crystal; functional; remark; CBO (second layer − the first layer) [eV]
GaP/CdS on Zn0.125Cd0.875Se(001); ML-HSE06+SOC; this method failed a lab check; -0.16
AlₓGa₁₋ₓSb (x = 0.125)–In₀.₁₂₅Al₀.₇₅Ga₀.₁₂₅P heterointerface, strained to InP (001); ML-HSE06+SOC; this method failed a lab check; -0.48
Hg₀.₃₇₅Cd₀.₆₂₅S₀.₅₆₂₅Te₀.₄₃₇₅–AlₓGa₁₋ₓAs (x = 0.5) heterointerface, strained to InP (001); ML-HSE06+SOC; this method failed a lab check; 0.97
In₀.₅₆₂₅Ga₀.₄₃₇₅As₀.₂₅P₀.₇₅–CdS₁₋ₓTeₓ (x = 0.25) heterointerface, strained to GaSb (110); ML-HSE06+SOC; this method failed a lab check; 0.24
Si0.53125Ge0.46875/Zn0.0625Mg0.9375S0.8125Se0.1875 on Si0.5Ge0.5(001); ML-HSE06+SOC; this method failed a lab check; 0.42
InₓAl₁₋ₓAs (x = 0.625)–Al₀.₅₆₂₅Ga₀.₄₃₇₅As₀.₃₇₅Sb₀.₆₂₅ heterointerface, strained to InP (001); ML-HSE06+SOC; this method failed a lab check; 0.71
Si₁₋ₓGeₓ (x = 0.59375)–Si₁₋ₓGeₓ (x = 0.5625) heterointerface, strained to Ge (001); ML-HSE06+SOC; this method failed a lab check; -0.04
In0.875Al0.125P/Hg0.0625Zn0.9375S0.8125Te0.1875 on InP(001); ML-HSE06+SOC; this method failed a lab check; 0.07
ZnₓCd₁₋ₓSe (x = 0.625)–Al₀.₀₆₂₅Ga₀.₉₃₇₅As₀.₃₇₅Sb₀.₆₂₅ heterointerface, strained to InP (001); ML-HSE06+SOC; this method failed a lab check; 0.30
InₓGa₁₋ₓAs (x = 0.4375)–InₓAl₁₋ₓAs (x = 0.8125) heterointerface, strained to GaAs (001); ML-HSE06+SOC; this method failed a lab check; 0.02
InₓGa₁₋ₓAs (x = 0.6875)–InₓAl₁₋ₓAs (x = 0.0625) heterointerface, strained to InP (001); ML-HSE06+SOC; this method failed a lab check; 0.78
ZnS₁₋ₓTeₓ (x = 0.4375)–AlₓGa₁₋ₓAs (x = 0.0625) heterointerface, strained to Ge (110); ML-HSE06+SOC; this method failed a lab check; -0.31
In0.875Ga0.125As/In0.1875Al0.75Ga0.0625As0.6875Sb0.3125 on GaAs(001); ML-HSE06+SOC; this method failed a lab check; 0.77
CdS0.25Te0.75/CdSe0.375Te0.625 on Zn0.4375Mg0.5625Te(110); ML-HSE06+SOC; this method failed a lab check; -0.03
AlAs₁₋ₓSbₓ (x = 0.9375)–GaAs₁₋ₓSbₓ (x = 0.6875) heterointerface, strained to Al₀.₀₆₂₅Ga₀.₉₃₇₅Sb (001); ML-HSE06+SOC; this method failed a lab check; -0.80
AlₓGa₁₋ₓN (x = 0.25)–InN heterointerface, strained to In₀.₁₈₇₅Ga₀.₈₁₂₅N (10−10); ML-HSE06+SOC; this method failed a lab check; -1.31
In0.375Al0.125Ga0.5As0.9375Sb0.0625/GaAs0.6875Sb0.3125 on GaAs(110); ML-HSE06+SOC; this method failed a lab check; 0.23
InₓGa₁₋ₓAs (x = 0.6875)–AlAs₁₋ₓPₓ (x = 0.125) heterointerface, strained to InP (001); ML-HSE06+SOC; this method failed a lab check; 0.66
AlN–CdₓMg₁₋ₓSe (x = 0.5) heterointerface, strained to GaSb (001); ML-HSE06+SOC; this method failed a lab check; -0.90
CdS₁₋ₓSeₓ (x = 0.9375)–InAs heterointerface, strained to InAs (001); ML-HSE06+SOC; this method failed a lab check; -0.30
AlAs0.1875P0.8125/ZnS0.6875Se0.0625Te0.25 on GaP(001); ML-HSE06+SOC; this method failed a lab check; 0.41
AlSb–InₓGa₁₋ₓSb (x = 0.125) heterointerface, strained to In₀.₇₇Ga₀.₂₃As (001); ML-HSE06+SOC; this method failed a lab check; -0.23
Si₁₋ₓGeₓ (x = 0.71875)–Si₁₋ₓGeₓ (x = 0.5) heterointerface, strained to Si₀.₄₃₇₅Ge₀.₅₆₂₅ (001); ML-HSE06+SOC; this method failed a lab check; -0.17
In₀.₃₁₂₅Ga₀.₆₈₇₅As₀.₃₁₂₅Sb₀.₆₈₇₅–In₀.₂₅Al₀.₇₅As₀.₂₅Sb₀.₇₅ heterointerface, strained to GaSb (110); ML-HSE06+SOC; this method failed a lab check; 0.86